ML-HSE06 predicts that Ba<sub>2</sub>Sr<sub>9</sub>Al<sub>3</sub>SnP<sub>11</sub> in P2<sub>1</sub>/c has a predicted band gap of 1.6 eV.